Estimated by a model fitted to DFT

Calculations on the LaAlO$_3$(01$\bar{1}$2) (R$\bar{3}$c)/Bi$_2$TeO$_6$(010) (Cmce) interface with ML-predicted r²SCAN+rVV10 yield an interface separation energy of 1.92 J/m^2. With ML-predicted r²SCAN+rVV10, we obtain for the ThN(100) (Fm$\bar{3}$m)/Ti$_5$Al$_2$C$_3$(0001) (R$\bar{3}$m) interface an interface separation energy of 2.34 J/m^2. Calculations on the LaBr$_3$(10$\bar{1}$0) (P6$_3$/m)/LaCuOSe(100) (P4/nmm) interface with ML-predicted r²SCAN+rVV10 yield an interface separation energy of 0.41 J/m^2. Calculations on the CoGa(111) (Pm$\bar{3}$m)/ScTe(10$\bar{1}$0) (P6$_3$/mmc) interface with ML-predicted r²SCAN+rVV10 yield an interface separation energy of 1.92 J/m^2. Calculations on the HfSiS(001) (P4/nmm)/ZnAs$_2$(100) (P2$_1$/c) interface with ML-predicted r²SCAN+rVV10 (remark: this method failed a lab check: work of separation) yield an interface separation energy of 0.31 J/m^2. Calculations on the Tl(0001) (P6$_3$/mmc)/Na(111) (Im$\bar{3}$m) interface with ML-predicted r²SCAN+rVV10 yield an interface separation energy of 0.72 J/m^2. With ML-predicted r²SCAN+rVV10, we obtain for the HfMo$_2$(100) (Fd$\bar{3}$m)/ScB$_{12}$(100) (Fm$\bar{3}$m) interface an interface separation energy of 6.29 J/m^2. Calculations on the FeNi$_3$(110) (Pm$\bar{3}$m)/RuAl(110) (Pm$\bar{3}$m) interface with ML-predicted r²SCAN+rVV10 yield an interface separation energy of 4.29 J/m^2.